Approximate values: calculated results with some random noise added.

Q: What is the approximate r2SCAN energy relative to the main interface site (in place of Ge, in the third atomic layer of Ge) for substitutional Se on Ge or Si sites at the Si0.5Ge0.5/Ge(001) interface (areal density 1.55 × 10¹⁴ cm⁻²) (remark: the alloy is an ordered stand-in)? A: about 0.24 eV.
Applied to Bi on Ge's site next to a vacancy of Ge in diamond-cubic Ge (Fd-3m), approximate HSE06 gives the transition level below conduction band (0/-1) as about 0.7 eV.
This section concerns Si migration by the interstitial mechanism in WSe2 (P63/mmc, bulk 2H, charge +2), whose migration barrier (within the (0 0 1) plane) in approximate HSE06 is about 0.8 eV.
For a system consisting of Au migration by the interstitial mechanism in HfSiO4 (I41/amd, zircon-type, charge -1), the approximate r2SCAN upper bound on the migration barrier (in all three dimensions) is 0.31 eV.
Going by approximate HSE06, the energy relative to the main interface site (in place of As, in the interior of GaAs) for AlAs on (001) GaAs with O substitution for As at the interface (areal density 1.56 × 10¹⁴ cm⁻²) (remark: a nearly equal site gives another shift) should be about 1.0 eV.
The approximate r2SCAN prediction for the migration barrier (along [0 0 1]) of V_Hf-mediated La_Hf diffusion in monoclinic HfO2 (P21/c, #14, q=-5) is about 2.94 eV.
Result for the Zr_Y-O_i complex in cubic Y2O3, approximate HSE06 level, metastable transition level below conduction band (+1/0): 3.46 eV.
Our approximate r2SCAN (VASP, relaxed) estimate of the shift of the electron barrier for S for Ge in plane 1 (site 3, with 3 Ti, 2 Ge and 1 Si as neighbours) at a contact of amorphous Ti0.50(Si,Ge)0.50 on Si0.5Ge0.5, sample 2 is about 0.2 eV.
